Estimates, from a fitted model

# ML-estimated Debye characteristic temperature [kelvin]; ML-estimated volume per atom [Å³ per atom]
Fe2.64Ti0.36O4: 528 10.6
Zr2.22Ni2Sn0.78: 340 17.2
Fe(BiS2)2: 209 23
Fe0.33Ni0.67: 451 11.3
PdTe5W: 156 27
Hf2.3Ni2Pd0.7: 238 16.4
Sr2AlB2ClO6: 443 14.0
Ta2BiC: 245 16.7
monoclinic FeGa2Te2 (P21/m, monoclinic): 203 24
Nd0.99Pr0.01N0.94: 406 16.8
La5Ru24: 271 17.1
VRh8: 466 13.7
Ba2Sn (P63/mmc): 143 43
Tb2Ni3Ge5: 331 16.5
La3Mn: 152 31
Al1.72V0.28Fe2: 545 12.4
YbCrAl4: 429 17.4
rhombohedral Mo4Ir2Ge8 (R-3, rhombohedral): 368 15.5
FeSe0.95O0.05: 206 19.2
Ir0.58Rh0.3564Cs0.0036Se2: 237 18.9
La3Co4In13: 236 22
La6Ca23Bi: 193 42
CeB2Fe2C: 515 11.3
Zn5Ga5Sn: 275 18.4